These calculated values have been blurred a little, so none is exact

- 4H-SiC (space group P63mc), sulfur-titanium pair (S_C–Ti_Si): approximate HSE06 binding energy Eb for (S_C–Ti_Si)[1+] from S_C[1+] + Ti_Si[0] (positive if bound) 1.32 eV
- monoclinic HfO2, sulfur-tungsten pair (S_O–W_Hf): approximate HSE06 (remark: some electrons of S_O–W_Hf(-3) may be the host's own; some electrons of S_O–W_Hf(-4) may be the host's own; a level of S_O–W_Hf may be missing) (3-/4-) CTL above the VBM 5.74 eV